Estimates, from a fitted model

Columns: ML-estimated second-order elastic constant C44 [GPa]; ML-estimated modulus of rigidity [GPa]; ML-estimated Debye temperature θ_D [K]; ML-estimated mean atomic volume [Å³]
YNi2Si2C: 84 79 463 13.5
Fe0.88Ni0.12: 111 68 424 11.9
La1.8Sr0.2CuO4: 71 71 421 13.5
NaSm3P2O11: 54 56 455 12.6
Y0.08Bi0.92H3: 7.1 8 159 14.9
Li2Co2SiF12: 23.5 26 394 11.5
Ho2HfAu5F25: 10.4 12 176 15.4
P-3m1 K3RbCr2O8: 11.8 13 270 17.3
HoNi2O2As: 47.4 56 318 13.0
NbH2Cl7: 4.86 5.4 165 24
NbN2: 163 200 710 9.6
TlCl3 (thallium(III) chloride): 6.2 6.1 123 29
R-3m Sm0.98Y0.02: 19.6 20 168 33
HfCu2: 51 51 283 15.0
Ba2Re2Br4O19: 17.2 16 218 16.0
Ti2In3W4: 86 90 311 17.5